Machine-learning estimates, not calculations

Within ML-predicted HSE06, the first-neighbour pair formed by Si occupying one O site and the Ge_Al substitutional defect in alpha-Al2O3 in R-3c is found to have a binding energy (positive if they attract) (between neutral defects) of 3.74 eV.
The O vacancy and the P_O substitutional defect on neighbouring sites in alpha-quartz SiO2 in P3221 was studied in ML-HSE06, where its defect-pair binding energy for P_O(+1) + v_O(0) → P_O–v_O(+1) equals 2.26 eV.
Within ML-HSE06, the S_O-Na_i pair in monoclinic HfO2 is found to have a reaction energy gain for S_O(0) + Na_i(+1) → S_O–Na_i(+1) of 0.14 eV.
Within surrogate HSE06, the P_Si-H_i complex in c-Si is found to have a binding energy in the neutral charge state of 1.45 eV.
Ag on Zn's site next to interstitial H in crystalline InGaZnO4, with Ga and Zn ordered in rows was studied in ML-predicted HSE06, where its binding energy at E_F = mid-gap equals 0.77 eV.
Within surrogate HSE06, the Ga-on-Ge substitution adjacent to Ga at a site normally held by Ge in alpha-quartz GeO2 in P3121 is found to have a binding energy for all-neutral constituents of 0.9 eV.
Within ML-HSE06, W occupying one Sc site in the first coordination shell of In on the Sc sublattice in cubic Sc2O3 is found to have an energy gain upon In_Sc(-2) + W_Sc(-1) → In_Sc–W_Sc(-3) of 0.2 eV.
Within ML-predicted HSE06, Ta at a La site beside Re substituting for La in hexagonal La2O3 in P-3m1 is found to have an energy gain upon Re_La(0) + Ta_La(+1) → Re_La–Ta_La(+1) of 0.83 eV.
A nearest-neighbor pair of a Sc_Hf substitution and a Fe_Zr substitution in Hf0.5Zr0.5O2 in hafnia's polar orthorhombic form, with Hf and Zr in alternate (001) planes was studied in surrogate HSE06, where its binding energy in the neutral charge state equals 0.48 eV.
Within ML-predicted HSE06, Fe on Ga's site next to Y on Ga's site in wurtzite GaN in P63mc is found to have a binding energy for all-neutral constituents of 0.07 eV.
A complex of the Cd_Ge substitutional defect and substitutional Sb on the Ge site at nearest-neighbour separation in germanium was studied in estimated HSE06, where its binding energy (positive if they attract) (Cd_Ge(-2) + Sb_Ge(+1) → Cd_Ge–Sb_Ge(-1)) equals 0.76 eV.
Fe substituting for Si next to the O monovacancy in zircon, ZrSiO4 was studied in estimated HSE06, where its binding energy of the neutral pair equals 3.65 eV.